Surrogate-model predictions

| Formula | Symmetry | System | Theory | Remark | Result |
|---|---|---|---|---|---|
| ferroelectric orthorhombic HfO2 | - | In_Hf-K_i pair | surrogate HSE06 | shallow levels aren't counted | 0/-2 thermodynamic level (from VBM) 5.71 eV |
| SiO2 | P3221 | substitutional I on the O sublattice diffusing with a O vacancy [-1], α-quartz | ML-r2SCAN | - | migration barrier 4.96 eV |
| 4H-SiC | - | Ti_Si substitutional defect next to Cl occupying one C site | ML-HSE06 | shallow levels aren't counted | ε(+2/+1) − E_V 2.09 eV |
| monoclinic ZrO2 | - | Nb_Zr-P_O pair | ML-estimated HSE06 | shallow levels aren't counted | CBM-referenced depth of ε(-1/-2) 0.53 eV |